Machine-learning estimates, not calculations

[estimated r2SCAN+rVV10] tetragonal TaO2 (100) deposited on trigonal CaMg2Bi2 (10-11) (remark: this method failed a lab check: work of separation): W_sep = 0.63 J/m^2
[estimated r2SCAN+rVV10] monoclinic ZrSe3 (101) deposited on cubic RbI (100): W_sep = 0.23 J/m^2
[estimated r2SCAN+rVV10] hexagonal NiSb (10-10) deposited on fluorite CaF2 (111) (remark: this method failed a lab check: work of separation): W_sep = 0.22 J/m^2
[estimated r2SCAN+rVV10] monoclinic Ni3Sn4 (001) deposited on hexagonal Sr (10-10): W_sep = 1.72 J/m^2
[estimated r2SCAN+rVV10] tetragonal TiGa3 (112) deposited on orthorhombic PtGe2 (010): W_sep = 2.13 J/m^2
[estimated r2SCAN+rVV10] Pnnm Zr2Se(100) on I4/mmm Ba2HfS4(110) (remark: this method failed a lab check: work of separation): W_sep = 0.95 J/m^2
[estimated r2SCAN+rVV10] tetragonal CdGeAs2 (100) deposited on tetragonal AlInP2 (100) [zincblende (110)]: W_sep = 0.85 J/m^2
[estimated r2SCAN+rVV10] rhombohedral GaF3 (10-14) deposited on SiO2 (100) (I-42d): W_sep = 2.19 J/m^2
[estimated r2SCAN+rVV10] bcc Ta (100) deposited on cubic CrN (100) (remark: this method failed a lab check: work of separation): W_sep = 2.83 J/m^2
[estimated r2SCAN+rVV10] Y (0001)/wurtzite-structured ZnO (10−10) interface (remark: this method failed a lab check: a work of adhesion's change between two substrates): W_sep = 2.42 J/m^2
[estimated r2SCAN+rVV10] pyrochlore La2Zr2O7 (110) deposited on tetragonal Si3Ge (112) [diamond structure (110)]: W_sep = 1.26 J/m^2
[estimated r2SCAN+rVV10] Cmcm NiB(110) on Pm-3n V3Sn(100): W_sep = 4.26 J/m^2
[estimated r2SCAN+rVV10] Pm-3m ScPd3(100) on Fddd TiSi2(111): W_sep = 3.49 J/m^2
[estimated r2SCAN+rVV10] cubic ThN (100) deposited on rock-salt HgPo (110): W_sep = 1.84 J/m^2
[estimated r2SCAN+rVV10] R-3m PdCoO2(0001) on Fm-3m ThSe(100): W_sep = 4.73 J/m^2
[estimated r2SCAN+rVV10] orthorhombic ScAlN2 (010) [wurtzite (10-10)] deposited on trigonal HfSe2 (0001): W_sep = 0.78 J/m^2